Predictions of a model fitted to DFT for known or invented materials

At the ML-HSE06 level, N7H8Br2 in #2 shows an estimated energy band gap of 3.24 eV.
According to ML-HSE06, Ac2GaN3 in Cmc21 has an estimated energy band gap of 2.03 eV.
According to ML-HSE06, Ag3NbSe4 in #31 has an estimated energy band gap of 1.71 eV.
According to ML-HSE06, CaAl2HfO6 in #165 has an estimated energy band gap of 6.61 eV.
According to ML-HSE06, SbTi2Te3 in #9 has an estimated energy band gap of 0.00 eV.
According to ML-HSE06, CaCu2InCl8 in #10 has an estimated energy band gap of 0.33 eV.
At the ML-HSE06 level, MgHfN2 in #26 shows an estimated energy band gap of 2.99 eV.
According to ML-DD-r2SCANH with spin-orbit coupling, Cs3Hg2SnBi in #11 has an estimated energy band gap of 1.05 eV.
According to ML-DD-RSH-CAM with spin-orbit coupling, K2NaGaAs2 in Ibam has an estimated energy band gap of 1.97 eV.
At the ML-HSE06 level, Sr(BrO3)2 in P-3 shows an estimated energy band gap of 6.07 eV.
At the ML-HSE06 level, C7H9CuSn3N5O10 in #11 shows an estimated energy band gap of 3.52 eV.
According to ML-HSE06, CdCuF6 in #148 has an estimated energy band gap of 1.57 eV.